| Crystal | Space group | Functional | Longitudinal sound velocity [km/s] |
|---|---|---|---|
| monoclinic PdInF₅ | C2, no. 5 | ML-r²SCAN | 3.96 |